These calculated values have been blurred a little, so none is exact

approximate hybrid DFT (HSE06) run on ferroelectric orthorhombic HfO2, zirconium substitutional on hafnium next to a zirconium substitutional on hafnium finished: binding energy (energy released on pairing) for Zr_{Hf}^{1-} + Zr_{Hf}^{0} → (Zr_{Hf}–Zr_{Hf})^{1-} = 0.52 eV